Compound; Space group; System; Theory; Remark; Result
Y2Au/ZnO(0001) Schottky contact; -; -; ML-r2SCAN with HSE06 band edges; this method failed a lab check; electron barrier -0.20 eV
NdBO3(011) (Pnma) contacted by Sn(101) (I41/amd); -; -; ML-r2SCAN+rVV10 with HSE06 band edges; "this method failed a lab check; 4f levels left out"; electron barrier 3.36 eV
Sr2Mn2OSe2F2; I4/mmm; interstitial Sr diffusion, ion charge: 2, path: the easiest; ML-r2SCAN on a learned potential's paths; -; migration barrier 0.84 eV
InSi3N5; F-43m; -; ML-r2SCAN+rVV10; without LO-TO splitting; highest zone-center phonon 1053 cm⁻¹
zinc germanium phosphide; I-42d; Li_Zn defect; ML-r2SCAN with HSE06 band edges; further charges may be stable; transition level above valence band (0/-1) 0.02 eV
Ta(110)/rutile-structured SnO2(101) interface; -; -; ML-r2SCAN+rVV10 with HSE06 band edges; -; electron barrier -0.31 eV
junction between β-Al0.5In0.25Ga1.25O3 and β-Al1.25In0.25Ga0.5O3, coherently strained to (010)-oriented β-Al1.5Ga0.5O3; -; -; an ML model of a dielectric-dependent hybrid with spin–orbit coupling; this method failed a lab check; electron barrier from the first layer into the second 0.56 eV
junction between In0.6875Ga0.3125As0.4375Sb0.5625 and In0.1875Ga0.8125Sb, coherently strained to (001)-oriented InP; -; -; ML-HSE06 with spin–orbit coupling; this method failed a lab check; hole barrier from the first layer into the second -0.24 eV
Bi(0001)/Sr-ended orthorhombic perovskite-structured SrHfO3(101) interface; -; -; ML-r2SCAN+rVV10 with HSE06 band edges; -; electron barrier 3.53 eV
SrTa2O6(001) (Pnma) grown on BaO(100) (Fm-3m); -; -; ML-r2SCAN+rVV10; this method failed a lab check; work of separation 1.30 J/m²
Ge5As2S8; P-3m1; -; ML-HSE06 with spin–orbit coupling; -; electron effective mass 0.32 electron masses
La4Ga4Br5; C2/m; -; ML-r²SCAN; -; shear modulus 20.0 GPa
Sr3Sc3GeCN; P4/mmm; -; ML-r²SCAN; -; predicted band gap 0.00 eV
Sn3Ge8VTe12; Cm; -; ML-r2SCAN+rVV10; -; bulk modulus 38.0 GPa
junction between CdS0.0625Se0.3125Te0.625 and MgTe, coherently strained to (001)-oriented CdTe; -; -; ML-HSE06 with spin–orbit coupling; this method failed a lab check; electron barrier from the first layer into the second 1.37 eV
amorphous Si60Al26Y8La6 oxynitride with 36% N; -; -; ML-r²SCAN; a learned potential made the glass; formation energy -2.36 eV/atom
Ge3MoO6; C2221; -; ML-r2SCAN+U+rVV10; -; shear modulus 23.9 GPa
BaBeGeSe4 (110) surface; Ama2; -; ML-r²SCAN; -; ionization energy 6.01 eV
bilayer of TaS2Cl2; -; -; ML-r2SCAN+rVV10; this method failed a lab check; work of separation 0.228 J/m²
Sr2LiMg2Sb4Te3; P4bm; -; ML-HSEsol; -; formation energy -0.93 eV per atom
CrP2/β-Ga2O3(010) Schottky contact; -; -; ML-r²SCAN; -; interface energy 1.76 J/m²
In2GeSe5; Cmce; -; ML-r²SCAN; -; mean lattice thermal conductivity with one isotope of each element at 300 K by the Boltzmann equation in r2SCAN 1.14 W/(m K)
YNi2Au3; P6/mmm; -; ML-r²SCAN; -; plasma frequency 4.05 eV
Zr4PdCd (101) surface; P4/mmm; -; ML-r²SCAN; -; work function 3.58 eV
glassy Ta0.04Si0.31C0.55H0.1 (2.695 g/cc); -; -; ML-r2SCAN+rVV10; a learned potential made the glass; formation energy 0.26 eV/atom
fcc chromium; -; platinum dissolved at low concentration; ML-r²SCAN; -; heat of solution from its element -0.36 eV
glassy tungsten silicon aluminum oxynitride (Si/(W+Si+Al) = 0.35, Al/(W+Si+Al) = 0.22, N/(N+O) = 0.13); -; -; ML-r²SCAN; a learned potential made the glass; static dielectric constant 7.43
Fr2AsBr5; I4mm; -; ML-r2SCAN+rVV10; -; electron effective mass 0.87 electron masses
Ti8AlGaSi14; Fmm2; -; ML-r²SCAN; -; shear modulus 113 GPa
MgTiIr; Pnma; (112) surface; ML-r²SCAN; -; surface energy 1.59 J/m²
junction between AlAs and Al0.25Ga0.75As, coherently strained to (001)-oriented AlAs; -; -; ML-HSE06 with spin–orbit coupling; this method failed a lab check; hole barrier from the first layer into the second -0.45 eV
CaInI3; Cmcm; -; ML-HSE; -; predicted band gap 3.39 eV